Estimates for ideal, clean interfaces

Fm-3m Ag(100) on R-3m KHoS2(10-14) by ML-predicted r2SCAN+rVV10 (remark: this method failed a lab check: work of separation) => work of separation W_sep 0.9 J m⁻²
Sr₄P₂O (110) on a NdOBr (001) substrate by ML-predicted r2SCAN+rVV10 => work of separation W_sep 0.3 J m⁻²
TiGe₂ (111) on a hexagonal Co (0001) substrate by ML-predicted r2SCAN+rVV10 => work of separation W_sep 2.9 J m⁻²
Pm-3m TaIr3(100) on R-3m Ba3As2O8(01-12) by ML-predicted r2SCAN+rVV10 (remark: this method failed a lab check: work of separation) => work of separation W_sep 1.2 J m⁻²
V₃Si (111) on a ScPd₃ (111) substrate by ML-predicted r2SCAN+rVV10 => work of separation W_sep 3.6 J m⁻²
Cu (111) on a ScAs (100) substrate by ML-predicted r2SCAN+rVV10 => work of separation W_sep 1.9 J m⁻²
interface between Sc (0001) and Ti₂N (110) by ML-predicted r2SCAN+rVV10 (remark: this method has passed no lab check, and failed one on pairs that react) => work of separation W_sep 2.8 J m⁻²
interface between Pd (001) and C49-type TiSi₂ (001) by ML-predicted r2SCAN+rVV10 (remark: this method has passed no lab check, and failed one on pairs that react) => work of separation W_sep 4.7 J m⁻²
Pt₅Se₄ (001) on a SrRuO₃ (100) substrate by ML-predicted r2SCAN+rVV10 => work of separation W_sep 1.4 J m⁻²
Al (111) on a PrMg (110) substrate by ML-predicted r2SCAN+rVV10 => work of separation W_sep 1.9 J m⁻²
NiAs (101̄0) on a TmTl (111) substrate by ML-predicted r2SCAN+rVV10 => work of separation W_sep 2.5 J m⁻²
PtSi (011) on a RuB₂ (001) substrate by ML-predicted r2SCAN+rVV10 => work of separation W_sep 3.1 J m⁻²
Zr (101̄0) on a Ru (0001) substrate by ML-predicted r2SCAN+rVV10 => work of separation W_sep 4.9 J m⁻²
interface between Sr (111) and Nb-terminated Nb₂AlC (0001) by ML-predicted r2SCAN+rVV10 (remark: this method has passed no lab check, and failed one on pairs that react) => work of separation W_sep 2.1 J m⁻²
TiAl (101) on a MgBe₂N₂ (0001) substrate by ML-predicted r2SCAN+rVV10 (remark: this method failed a lab check: work of separation) => work of separation W_sep 2.1 J m⁻²
P63/mmc Pt2B(0001) on Im-3m Li(111) by ML-predicted r2SCAN+rVV10 => work of separation W_sep 3 J m⁻²